Estimates, from a fitted model

Columns: ML-estimated Young's modulus [GPa]; ML-estimated formation enthalpy per atom [eV/atom]
Ta0.06V0.94C | 458 -0.56
Hf0.75Nb0.25C0.82 | 393 -0.98
Zr0.73Ni2Sn2.27 [No. 136] | 154 -0.46
Ca2LaNbO6 | 167 -3.38
Ta7Mn6 | 279 -0.17
Ta8N7 | 496 -1.18
MoC | 546 -0.19
AlCrCu2 | 135 -0.11
InFe3N | 243 -0.08
Eu2Al4SnAu4 | 88 -0.67
Eu12Si2Cl18O7 | 51 -2.88
Ru0.96Co0.04Ge | 213 -0.33
Bi7CuAs4SeO21 | 77 -1.36
Ni3Ge4 | 161 -0.27
CuBi0.4Ir0.6GeO [No. 129] | 111 -0.65
Er0.98Ca0.02CrO3 | 264 -3.23